# Estimates from a network trained on simulations (not calculations)

When Mg2ZnNpO6 in R3 is calculated with ML-r2SCAN, the C33 is 184 GPa.
We ran ML-r²SCAN+rVV10 shifted to the HSE06 gap on C9H10NiO9Tb in P-1 and found that its refractive index at a wavelength of 589 nm is 1.73.
When Li$_{5}$Mn$_{6}$Cu$_{2}$Ge$_{4}$ in No. 8 is calculated with ML-r2SCAN, the largest local spin moment inside an integration sphere is 3.86 Bohr magnetons.
We ran ML-r²SCAN+rVV10 and r²SCAN on BaCaAg$_{2}$P$_{2}$ in No. 164 and found that its infrared intensity sum is 2805 km/mol.
When Cs$_{2}$MnPo$_{2}$ in No. 72 is calculated with ML-r²SCAN+rVV10, the n-type DOS effective mass is 0.30 m_e.
We ran ML-r2SCAN on ordered K$_{0.5}$Na$_{0.5}$UGaO$_{5}$ in No. 70 and found that its phonon free energy at 600 K is -80 meV per atom.
When Hf$_{5}$Bi in No. 65 is calculated with ML-r2SCAN, the imaginary part of the interband dielectric function at 0.5 eV is 65.
We ran ML-r²SCAN+rVV10 on Cu$_{2}$GdInO in No. 123 and found that its L* is 76.4.
When Ag$_{2}$At$_{3}$Au$_{3}$Cl$_{2}$ in No. 189 is calculated with ML-r²SCAN+rVV10, the electron effective mass along [001] is 0.226 m_e.
When Ba$_{2}$CdRuO$_{6}$ in No. 1 is calculated with ML-r²SCAN+U, the current spin polarization is 100 %.
We ran ML-r2SCAN on La3NbV2P6Pt14 in Amm2 and found that its shear wave velocity is 2.17 km/s.
We ran ML-r2SCAN on Mg$_{3}$O$_{2}$S in No. 71 and found that its sub-gap reflectivity R is 0.106.